Surrogate-model predictions for materials that may not exist:

Calculations on HfTa2Zn3Ga2 (P-1) with ML-r2SCAN yield an interband ε2 (0.5 eV) of 52.

Calculations on Ca4La2Al3Fe27 (Cmmm) with ML-r2SCAN yield a resistivity times mean free path along best axis of 17.2 ×10⁻¹⁶ Ω m².